Estimated by a model fitted to DFT

Crystal	Space group	Case	Method	Result
2H-aluminum nitride	-	complex of Co in an interstitial position and H in an interstitial position (Co(i)–H(i))	estimated HSE06	pair binding energy (Co(i)^{2+} + H(i)^{+} ⇌ (Co(i)–H(i))^{3+}, > 0 is attractive) -1.02 eV
C	Fd-3m	interstitial Be next to interstitial H	ML-estimated HSE06	pair binding energy (Fermi energy at mid-gap, > 0 is attractive) 1.6 eV
zinc-blende InP	F-43m	B on In's site next to C on In's site	ML-predicted HSE06	pair binding energy (B(In)^{0} + C(In)^{+} ⇌ (B(In)–C(In))^{+}, > 0 is attractive) 0.1 eV
monoclinic hafnium oxide	-	complex of Li in an interstitial position and N in an interstitial position (Li(i)–N(i))	surrogate HSE06	pair binding energy (Li(i)^{+} + N(i)^{3-} ⇌ (Li(i)–N(i))^{2-}, > 0 is attractive) 1.29 eV